Surrogate-model predictions

Q: What does surrogate r²SCAN+rVV10 give for the FeNi₃ (111) (Pm3̄m)/Ta₂Si (112) (I4/mcm) interface?
A: The work per unit area to separate the interface into two free surfaces is 4.63 J m-2.

Task: estimate the surrogate r²SCAN+rVV10 result for the ThN (100) (Fm3̄m)/ZrN (100) (Fm3̄m) interface.
Answer: work per unit area to separate the interface into two free surfaces 1.45 J m-2

Q: What does surrogate r²SCAN+rVV10 give for P-6m2 MoP(10-11) on P63/mmc Nb2GaC(0001)?
A: The work per unit area to separate the interface into two free surfaces is 4.75 J m-2.

Task: estimate the surrogate r²SCAN+rVV10 result for C2/c LuNbO4(010) on R-3m MgCN2(11-20).
Answer: work per unit area to separate the interface into two free surfaces 0.94 J m-2

Q: What does surrogate r²SCAN+rVV10 give for the SrTl (100) (Pm3̄m)/LaLuO₃ (100) (Pnma) interface (remark: this method failed a lab check: work of separation)?
A: The work per unit area to separate the interface into two free surfaces is 1 J m-2.

Q: What does surrogate r²SCAN+rVV10 give for the Ti₂GaN (0001) (P6₃/mmc)/LiGa (111) (Fd3̄m) interface?
A: The work per unit area to separate the interface into two free surfaces is 2.47 J m-2.

Q: What does surrogate r²SCAN+rVV10 give for the Rh (110) (Fm3̄m)/NbTe₄ (100) (P4/mcc) interface?
A: The work per unit area to separate the interface into two free surfaces is 2.41 J m-2.

Q: What does surrogate r²SCAN+rVV10 give for the Zr (101̄0) (P6₃/mmc)/CuSe₂ (010) (Pnnm) interface?
A: The work per unit area to separate the interface into two free surfaces is 4.47 J m-2.

Task: estimate the surrogate r²SCAN+rVV10 result for the Pd (111) (Fm3̄m)/Mo₂C (111) (Pbcn) interface.
Answer: work per unit area to separate the interface into two free surfaces 4.25 J m-2

Q: What does surrogate r²SCAN+rVV10 give for I4/mcm Co2B(211) on P212121 BaGeO3(001) (remark: this method failed a lab check: work of separation)?
A: The work per unit area to separate the interface into two free surfaces is 0.87 J m-2.

Q: What does surrogate r²SCAN+rVV10 give for R-3c Ga2O3(10-11) on Pnma SrCaSi(100)?
A: The work per unit area to separate the interface into two free surfaces is 2.33 J m-2.

Q: What does surrogate r²SCAN+rVV10 give for R3m MoS2(0001) on Pna21 BeSiN2(100)?
A: The work per unit area to separate the interface into two free surfaces is 0.44 J m-2.

Q: What does surrogate r²SCAN+rVV10 give for I41/amd YSi2(101) on F-43m GaAs(110) (remark: this method failed a lab check: work of separation)?
A: The work per unit area to separate the interface into two free surfaces is 1.31 J m-2.

Q: What does surrogate r²SCAN+rVV10 give for the AlN (101̄0) (P6₃mc)/SrCaSi (101) (Pnma) interface?
A: The work per unit area to separate the interface into two free surfaces is 2.01 J m-2.

Task: estimate the surrogate r²SCAN+rVV10 result for the ZrRh₃ (100) (Pm3̄m)/ZrPtGe (101) (Pnma) interface.
Answer: work per unit area to separate the interface into two free surfaces 4.35 J m-2

Task: estimate the surrogate r²SCAN+rVV10 result for V (110) deposited on Sr-terminated SrZrO₃ (101) (remark: this method failed a lab check: a work of adhesion's change between two substrates).
Answer: reversible work per unit area to separate the interface into two free surfaces 1.71 J m-2

Q: What does surrogate r²SCAN+rVV10 give for the Ni₂In₃ (0001) (P3̄m1)/La₂O₃ (0001) (P3̄m1) interface (remark: this method failed a lab check: work of separation)?
A: The work per unit area to separate the interface into two free surfaces is 0.7 J m-2.

Task: estimate the surrogate r²SCAN+rVV10 result for the Si (110) (Fd3̄m)/TlBr (100) (Pm3̄m) interface.
Answer: work per unit area to separate the interface into two free surfaces 0.74 J m-2

Task: estimate the surrogate r²SCAN+rVV10 result for Pm-3m TiIr3(110) on I-42d ZnSnP2(110) (remark: this method failed a lab check: work of separation).
Answer: work per unit area to separate the interface into two free surfaces 3.93 J m-2

Q: What does surrogate r²SCAN+rVV10 give for P-3m1 Ag2F(10-10) on Fm-3m Al(111)?
A: The work per unit area to separate the interface into two free surfaces is 2.27 J m-2.

Task: estimate the surrogate r²SCAN+rVV10 result for the PdHg (101) (P4/mmm)/KLuS₂ (101̄1) (R3̄m) interface (remark: this method failed a lab check: work of separation).
Answer: work per unit area to separate the interface into two free surfaces 0.51 J m-2

Task: estimate the surrogate r²SCAN+rVV10 result for Au (001) deposited on SnO₂ (101) (remark: this method failed a lab check: a work of adhesion's change between two substrates).
Answer: reversible work per unit area to separate the interface into two free surfaces 1.14 J m-2

Task: estimate the surrogate r²SCAN+rVV10 result for Li (110) deposited on Zr-terminated ZrB₂ (0001) (remark: this method has passed no lab check, and failed one on pairs that react).
Answer: reversible work per unit area to separate the interface into two free surfaces 2.12 J m-2

Q: What does surrogate r²SCAN+rVV10 give for Fm-3m Pt(100) on Cc BiScO3(010) (remark: this method failed a lab check: work of separation)?
A: The work per unit area to separate the interface into two free surfaces is 1.78 J m-2.